Surrogate-model predictions

Compound & Theory & Remark & Work of separation [J/m²] \\
\hline
ZrRh3(110)/Nb3Al2C(110) & ML-estimated r2SCAN+rVV10 & - & 5.1 \\
molybdenum mononitride (10-11)/lithium(110) & ML-estimated r2SCAN+rVV10 & - & 2.36 \\
P4/mmm FePt(100) on R-3 La4Ti3O12(10-14) & ML-estimated r2SCAN+rVV10 & this method failed a lab check: work of separation & 1.39 \\
nickel(111)/scandium digermanide (010) & ML-estimated r2SCAN+rVV10 & - & 3.66 \\
Ta2Ni(110)/CuAl(10-1) & ML-estimated r2SCAN+rVV10 & - & 4.76 \\
tantalum diboride (10-11)/thallium antimony telluride (10-14) & ML-estimated r2SCAN+rVV10 & this method failed a lab check: work of separation & 1.24 \\
tantalum nitride (10-10) (P-6m2)/potassium magnesium hydride (110) & ML-estimated r2SCAN+rVV10 & this method failed a lab check: work of separation & 1.05 \\
ditantalum boride (101)/rubidium chloride (100) & ML-estimated r2SCAN+rVV10 & this method failed a lab check: work of separation & 0.67 \\